Output of a DFT surrogate for materials that may not exist (not simulated directly)

ML-r2SCAN meta-GGA gives Ni₅AgGa₄ (P4/mmm, No. 123) a plasma frequency of 6.0 eV.

ML-r²SCAN+rVV10 gives Ca2YZn2Bi4 (C2/m) a plasma frequency of 3.2 eV.

ML-r2SCAN meta-GGA gives Ti2GeC (R-3m) a plasma frequency of 4.8 eV.

ML-r²SCAN+U gives WSbO₂ (R3̄m, No. 166) a plasma frequency of 6.5 eV.

ML-r2SCAN meta-GGA predicts that Tb₆Yb₂Ga₄₂Cu₁₅Ni₅ (C2/m, No. 12) has a plasma frequency of 3.4 eV.

ML-r2SCAN meta-GGA gives HfMnAl₅ (P4/mmm, No. 123) a plasma frequency of 3.4 eV.

ML-r2SCAN meta-GGA gives Gd₅Ga₃ (P6₃/mcm, No. 193) a plasma frequency of 1.8 eV.

ML-r2SCAN meta-GGA predicts that Sc10TaAlIn3Pt (Amm2) has a plasma frequency of 1.6 eV.

ML-r2SCAN meta-GGA gives YMg₄Bi (F4̄3m, No. 216) a plasma frequency of 3.6 eV.

ML-r2SCAN meta-GGA predicts that MnMo₅ (R3m, No. 160) has a plasma frequency of 4.7 eV.

ML-r²SCAN+rVV10 gives La₂PSe (R3m, No. 160) a plasma frequency of 3.4 eV.

ML-r2SCAN meta-GGA gives MgZr₄Mn₂AlPt₆ (P4/mmm, No. 123) a plasma frequency of 3.8 eV.